Estimates for ideal, clean interfaces

P-3m1 Ta<sub>2</sub>C (0001)/R-3m SrCN<sub>2</sub> (11-20) junction by surrogate r2SCAN+rVV10 (remark: this method failed a lab check: work of separation) => work of separation 1.2 J/m²